According to ML-r²SCAN+U, a neutral O vacancy (V_O) in InNi2O4 (Fd-3m) (under oxygen-rich conditions) has a formation energy of 2.2 eV.

According to ML-r2SCAN, NdLi2CsAs2 (P-3m1) has a CBM effective mass of 0.5 mₑ.

According to ML-RPBE, the (0001) surface of BiInS2 (P-3m1) has a H adsorption energy (RPBE) of 0.9 eV.

According to ML-r²SCAN+rVV10, 1L SnSe2 supported on TiN (110) has an unrelaxed work of separation W_sep of 3.5 J/m^2.

At the ML-r²SCAN+rVV10 level, the Au4Nb (100) surface (P4/mcc) shows an E_surf of 1.5 J/m^2.

At the ML-r2SCAN level, amorphous Mg48Ga33Zn19 oxide (remark: a learned potential made the glass) shows a DC dielectric constant of 11.

At the ML model of a dielectric-dependent hybrid + SOC level, PbHfO3/BaZrO3 on La0.5Bi0.5In0.5Y0.5O3(001) (remark: this method failed a lab check) shows a conduction band step from PbHfO3 to BaZrO3 of 0.9 eV.

At the ML-DD-RSH-CAM level, the H interstitial (H_i) in HgMg3O4 (Cmmm) (remark: further charges may be stable) shows a (+/0) CTL above the VBM of 3.2 eV.

At the ML-r2SCAN level, Zn2CuRh6 (Fmmm) shows a formation enthalpy of -0.1 eV/atom.

According to ML-r²SCAN+rVV10, amorphous Sn0.59Ta0.41O2.205 (remark: a learned potential made the glass) has a gravimetric density of 7.1 g/cm³.

According to ML-r²SCAN+rVV10, GdLaI2O2 (Pm) has a CBM effective mass of 9 mₑ.

At the ML-r2SCAN level, PtFe4Zr (P63mc) shows a Drude plasma frequency of 2.9 eV.

At the ML-r²SCAN with HSE06 band edges level, CdZnTe2 (001) contacted by V3Pd (remark: this method failed a lab check) shows an n-SBH of 0.9 eV.

At the ML-r2SCAN level, AlAs (001) contacted by TiN shows an interfacial energy γ of 1.7 J/m^2.

According to an ML model of the study of adsorption in HSE06+D4 (starting from r²SCAN's structures), the (210) surface of MnGaSi (Pnma) has an E_ads of CO (HSE06+D4) of -1.7 eV.

At the ML model of a learned potential level, amorphous Al73Mg27 oxide shows a specific mass of 2.9 g/cm³.

At the ML-r2SCAN level, Sn4Ga6Cr5Al40 (P1) shows a Drude plasma frequency of 2.7 eV.

According to ML-r²SCAN+rVV10, the Ga2CuNaGe2S2 (110) surface (C2) has an E_surf of 0.7 J/m^2.

According to ML-r2SCAN, IrIO4 (I41md) has a Drude plasma frequency of 1.3 eV.

At the ML-r2SCAN level, a-HfO₂–TeO₂–ZnO (85 mol% HfO₂, 12 mol% TeO₂, 3 mol% ZnO) (remark: a learned potential made the glass) shows a DC dielectric constant of 19.

According to ML-r²SCAN+rVV10, bcc V (110) grown on D03 Fe3Si (110) (remark: this method failed a lab check) has a work of separation (WoS) of 5.5 J/m^2.

According to ML-r2SCAN, SnB3O6 (R3) (300 K) has a lattice contribution to thermal conductivity in the isotopically pure limit of 6 W/m-K.

According to ML-r2SCAN, Mo3Cd on amorphous ZrO2 (remark: a learned potential made the glass; this method failed a lab check) has an effective work function of 3.9 eV.

At the ML-r²SCAN+rVV10 level, bilayer CrBr3 (space group 12) (remark: this method failed a lab check) shows a reversible work of separation per unit interface area of 0.20 J/m^2.